compound & symmetry & system & functional & result \\
\hline
Th$_3$Cu & Cmcm & (010) facet & an ML model of the study of adsorption in HSE06+D4 (starting from r²SCAN's structures) & adsorption energy E$_{ads}$ of CO calculated using HSE06 with the D4 dispersion correction -2.96 eV \\
Tl$_3$AsTe$_2$ & Immm & (010) facet & ML-RPBE & DFT (RPBE) adsorption energy for H* 0.30 eV \\